# Properties predicted by machine learning for real and hypothetical materials

With ML-HSE06, we obtain for triclinic Rb8ZrBr10Cl2 in P-1 a high-frequency dielectric constant of 2.61.

Calculations on CaTi3Bi4 in P-3m1 with ML-r2SCAN, quasi-harmonic to first order yield an average linear CTE at 300 K (r2SCAN) of 13.0 10⁻⁶/K.